These calculated values have been blurred a little, so none is exact

approximate DFT-HSE06 run on HfZrO4 (HZO) (Pc, monoclinic), H–Si defect pair (H_i–Si_Hf), chemically ordered alloy finished: pair binding energy (neutral pair from neutral constituents, energy cost of separating the pair) = 0.7 eV
approximate DFT-HSE06 run on alpha-aluminum oxide, vacancy–Hf defect pair (V_O–Hf_Al) finished: pair binding energy ((Hf_Al–V_O) (q = +2) formed from Hf_Al (q = +1) + V_O (q = +1), energy cost of separating the pair) = -0.37 eV
approximate DFT-HSE06 run on monoclinic HfO2 (P21/c), Al on Hf's site next to interstitial Li finished: pair binding energy ((Al_Hf–Li_i) (q = +1) formed from Al_Hf (q = 0) + Li_i (q = +1), energy cost of separating the pair) = 0.75 eV
approximate DFT-HSE06 run on baddeleyite (zirconium dioxide), Ca–C defect pair (Ca_Zr–C_O) finished: pair binding energy (Fermi level at the conduction band minimum, energy cost of separating the pair) = -1.7 eV